Estimated by a model fitted to DFT

Crystal & Theory & Remark & W$_{sep}$ [J/m²] \\
\hline
Ti$_{3}$AlN (111)/Mg$_{2}$Si (111) & ML-r2SCAN+rVV10 & this method failed a lab check: work of separation & 1.75 \\
LaRu$_{2}$ (100)/Ta$_{2}$Se (001) & ML-r2SCAN+rVV10 & - & 1.44 \\